Within ML-r²SCAN, the (0001) facet of TeRuSbO$_{6}$ [P$\bar{3}$1c] (from the bulk band edges) is found to have an ionisation energy of 4.9 eV.
Sr on Rb's site in RbFeHfS3 [P-1] was studied in ML-r2SCAN+rVV10 with HSE06 band edges (remark: further charges may be stable), where its ε(+/0) − E$_{v}$ equals 1.1 eV.